At the ML-r2SCAN meta-GGA level, amorphous SiO2/HfO2 with an oxide layer of 75% Cs and 25% Pm (remark: a learned potential made the glass; this method failed a lab check; the HfO2 is largely crystalline) shows a Vth change of -1.821 V. At the ML-r2SCAN+rVV10 level, TiBaAs2 (I-4m2) (remark: without LO-TO splitting) shows a maximum zone-center phonon frequency (no LO-TO splitting) of 307 cm^-1. At the ML-r2SCAN+rVV10 level, Ca13KGe7 (P4/nmm) shows a modulus of rigidity of 24.8 GPa. At the ML-r2SCAN+rVV10 level, PtK2Te4Se12 (P-4b2) shows an incompressibility of 20.5 GPa. At the ML-r2SCAN+rVV10 level, In2Nb4BaO15 (P21) shows a me* of 7.3 m0. According to ML-r2SCAN+rVV10, AlLaSF4 (Amm2) has an estimated band-gap energy of 3.05 eV. According to ML-r2SCAN meta-GGA, the (110) surface of Pt2Rh2H (Cmce) has an E_surf of 1.79 J/m^2. According to ML-r2SCAN+rVV10, the (10-14) surface of Bi9Tl2Sb4S16 (P-3m1) has an electron work function of 4.28 eV.